All results below come from a machine-learned surrogate that estimates what the named method would give; none is a calculation or measurement. Some random noise has been added.

Entry for one Li atom in an interstitial position at the interface of Ge(111) with an overlayer of V3Pt (relaxed from COD 1538794) (remark: an idealized interface): ML-r2SCAN energy of segregation (dopant at the optimal interface site minus dopant in the semiconductor) = -0.51 eV.
In this work, the pair binding strength (energy by which the neutral pair lies below its separate neutral constituents) for SiGe, ordered as zinc blende (the real alloy is random) with substitutional Ru on the Ge site sitting right next to one C atom in an interstitial position at the ML-HSE06 level is 1.72 eV.
For reference, the ML-r2SCAN energy of segregation (dopant at the optimal interface site minus dopant in the semiconductor) for the W_i defect at the interface of Si(111) with an overlayer of Y5Ge3 (remark: an idealized interface) is -2.3 eV.
If you need the defect-pair binding energy (all species neutral, positive for attraction) for a single C interstitial and an interstitial Ag atom on neighbouring sites in WS2 (P63/mmc), ML-HSE06 gives -0.4 eV.
Note that the ML-HSE06 pair binding energy (energy of the isolated neutral defects minus that of the neutral pair) for the nearest-neighbour configuration of Pt at a site normally held by Ga and Ag at a site normally held by Ga in GaP is about 0.1 eV.
Based on ML-HSE06, the neutral binding energy (referenced to the two isolated neutral defects, positive if pairing is favoured) for the 1NN complex of the Ag_In substitutional defect with Cu on the In sublattice in InP is estimated at -0.3 eV.
Going by ML-r2SCAN, the energy of segregation (dopant at the optimal interface site minus dopant in the semiconductor) for an extra Zr atom between lattice sites at the interface that Si(001) forms with Os (remark: an idealized interface) should be -2.8 eV.
Here the binding energy (energy released when two neutral defects form a neutral pair) for germanium containing a single Ru interstitial and the Bi-on-Ge substitution as nearest neighbours is given by ML-HSE06 as 0.4 eV.
With ML-HSE06, the defect-pair binding energy for the F_i defect with the S_P substitutional defect as its nearest neighbour in InP (remark: all defects neutral) is about 1.6 eV.
Based on ML-HSE06, the binding energy (neutral pair relative to its separate neutral parts, positive if bound) for Si with the Ta_i defect sitting right next to one Nb atom in place of a host Si atom is estimated at 2.0 eV.
Method: ML-HSE06; property: neutral-state binding energy; structure: the first-neighbour pair formed by N on the S sublattice and the Se_S substitutional defect in monolayer WS2; value: about 0.61 eV.
The ML-r2SCAN number for the interfacial dopant segregation energy of the Cl interstitial at the interface between Cd and Si(111) (remark: an idealized interface) is about -4.7 eV.
